Surrogate-model predictions

Formula  Symmetry  System  Theory  Result
wurtzite GaN  P63mc  C on N's site next to Mo on Ga's site  ML-estimated HSE06 hybrid DFT  binding energy (positive if they attract) (C_N(-1) + Mo_Ga(+3) → C_N–Mo_Ga(+2)) 2.27 eV
HfO2  Pca21  Lu on Hf's site next to Mg on Hf's site  ML-estimated HSE06 hybrid DFT  binding energy (positive if they attract) (Lu_Hf(-1) + Mg_Hf(0) → Lu_Hf–Mg_Hf(-1)) 0.6 eV
zinc-blende boron arsenide  -  Be-on-B substitution neighboring a F-on-As substitution (Be_B–F_As)  ML-predicted HSE06 hybrid DFT  binding energy (positive if they attract) (between neutral defects) 2.65 eV
c-silicon  -  substitutional Sn dopant neighboring a substitutional Y dopant (Sn_Si–Y_Si)  ML-estimated HSE06 hybrid DFT  binding energy (positive if they attract) (Sn_Si(0) + Y_Si(+1) → Sn_Si–Y_Si(+1)) 0.4 eV
rock-salt magnesium oxide  -  Ag-on-Mg substitution neighboring a Ti-on-Mg substitution (Ag_Mg–Ti_Mg)  ML-predicted HSE06 hybrid DFT  binding energy (positive if they attract) (Ag_Mg(-1) + Ti_Mg(0) → Ag_Mg–Ti_Mg(-1)) 0.14 eV
wurtzite ZnO  P63mc  Cd on Zn's site next to interstitial Zn  surrogate HSE06 hybrid DFT  binding energy (positive if they attract) (Cd_Zn(0) + Zn_i(+2) → Cd_Zn–Zn_i(+2)) 0.31 eV
cubic carbon  No. 227  Cl interstitial neighboring the N interstitial (Cl_i–N_i)  ML-predicted HSE06 hybrid DFT  binding energy (positive if they attract) (between neutral defects) 4.12 eV
tetragonal hafnium silicate  No. 141  La-on-Hf substitution neighboring a Te-on-O substitution (La_Hf–Te_O)  surrogate HSE06 hybrid DFT  binding energy (positive if they attract) (La_Hf(-1) + Te_O(+2) → La_Hf–Te_O(+1)) 1.25 eV